Calculated results with some random noise added

Within approximate HSE, the Ta_Hf–Mg_Hf center in ferroelectric orthorhombic HfO₂ (remark: some electrons of Mg_Hf–Ta_Hf(-6) may be the host's own; Mg_Hf–Ta_Hf(-6) may not be converged; some electrons of Ta_Hf(-4) may be the host's own) is found to have a pairing energy (Mg_Hf²⁻ + Ta_Hf⁴⁻ ⇌ (Mg_Hf–Ta_Hf)⁶⁻, positive if bound) of -0.47 eV.